Compound, Space group, Functional, Remark, Result
InTiHf2B, No. 5, ML-r2SCAN meta-GGA, -, plasma frequency 2.35 eV
YMo3O11, P21, ML-r²SCAN+U, -, shear modulus 18.2 GPa
Mg2Mn5Ge4, P21/c, ML-r2SCAN meta-GGA, -, plasma frequency 1.81 eV
GaCuSc, No. 111, ML-GGA-PBEsol, -, shear modulus 52 GPa
amorphous silicon niobium oxide (Nb/(Si+Nb) = 0.29), -, ML-r2SCAN meta-GGA, a learned potential made the glass, static dielectric constant 6.27
Na6HF5, C2/m, ML-r2SCAN meta-GGA, -, mean electron mass 1.61 electron masses
Ti5As3O(10-12) surface, No. 193, ML-r2SCAN meta-GGA, -, surface energy 1.26 J/m²
Sc3Se(010) surface, No. 63, ML-r2SCAN meta-GGA, -, adsorption energy of N by r2SCAN -3.87 eV